Crystal	Symmetry	Theory	Result
Y5Sc3O12	P1, triclinic	ML-r²SCAN	66 component of the elastic stiffness tensor in Voigt notation 74 GPa
CoNbB	Pnma, orthorhombic	ML-r²SCAN	B 271 GPa